Surrogate-model predictions

Crystal	Functional	Remark	Ideal work of separation (W_sep) [J/m²]
hexagonal NiSb(10-10) grown on face-centered cubic Pt(100)	ML-r2SCAN+rVV10	-	2.85
orthorhombic CaCl2(100) grown on hexagonal BN(0001)	ML-r2SCAN+rVV10	-	0.18
P-62m Pd2Si(10-10) on P6/mmm ScB2(0001)	ML-r2SCAN+rVV10	-	3.8
hexagonal AuSn(0001) grown on hexagonal ZnO(0001)A	ML-r2SCAN+rVV10	this method failed a lab check: work of separation	1.8